Estimated by a model fitted to DFT

Pm-3m YPt3(100) on Pnma Mg2SiO4(101); estimated r2SCAN+rVV10 (remark: this method failed a lab check: work of separation); ideal work of separation (W_sep) 2 J m-2
Pm-3m BaNbO3(100) on P6/mmm AlB2(0001); estimated r2SCAN+rVV10; ideal work of separation (W_sep) 2.4 J m-2